# Predictions of a model fitted to DFT for possibly hypothetical materials

Q: What does ML-HSE give for Nb on Zr's site in ZrTl2Ga4TeO12 (I-4) (remark: further charges may be stable)?
A: The (+1/0) thermodynamic transition level above the valence band edge is 2.70 eV.

Q: What does ML-HSE06+SOC give for the InP/GaSb0.75As0.25 interface (substrate: GaP(110)) (remark: this method failed a lab check)?
A: The barrier height for electrons going from the first layer to the second layer is 0.16 eV.